Estimates, from a fitted model

Columns: ML-estimated thermal conductivity [W/(m K)]; ML-estimated elastic modulus [gigapascals]
La3Co5Zr | 5.5, 54
BiGaSBr2 | 0.68, 28.0
Zn0.06Cd0.94O (F-43m, #216) | 5.9, 108
LaNd3S6 | 1.39, 88
SbTe2 | 6.0, 41.3
Fe2Cr4Lu3B5O20 | 4.40, 207
CoTa | 21.0, 247
LiNi4Sb12 (Im-3, #204) | 15.1, 105
Cd0.9Mg0.1Te | 2.11, 36.4
CaK2As2S7 | 1.11, 27.0
P213 Ag2TiFeAs3O12 | 1.48, 95
P42/mnm Ba3Hf2S7 | 0.96, 82
BaKF3 | 2.42, 49.2
In2BaGeSe6 | 0.54, 44.0
SeGe7 | 9.8, 86
TaB1.52O0.4 (P6/mmm, #191) | 34.4, 458